Surrogate-model predictions

estimated r²SCAN+rVV10 predicts that a MgB$_2$(10$\bar{1}$1)/PdCoO$_2$(01$\bar{1}$2) stack has an ideal work of separation (W$_{sep}$) of 2.46 J/m².
estimated r²SCAN+rVV10 gives a Ti$_2$O(01$\bar{1}$1)/RuB$_2$(110) stack an ideal work of separation (W$_{sep}$) of 4.06 J/m².
estimated r²SCAN+rVV10 predicts that F-43m BeTe(110) on Pca21 HfO2(110) has an ideal work of separation (W$_{sep}$) of 0.86 J/m².
estimated r²SCAN+rVV10 predicts that a cubic La(110)/tetragonal MoO$_2$(100) stack has an ideal work of separation (W$_{sep}$) of 3.02 J/m².